Estimated by a model fitted to DFT

* FeB(110)/Sr2TiO4(001) interface: surrogate r²SCAN+rVV10 (remark: this method failed a lab check: work of separation) work of separation 1.4 J/m²
* TaIr3(100)/NiO(100) interface: surrogate r²SCAN+rVV10 (remark: this method failed a lab check: work of separation) work of separation 1.7 J/m²
* Pd3S(110)/W2C(101) interface: surrogate r²SCAN+rVV10 work of separation 4 J/m²
* Fm-3m Rh2P(111) on Fd-3m Si(110): surrogate r²SCAN+rVV10 (remark: this method failed a lab check: work of separation) work of separation 2.8 J/m²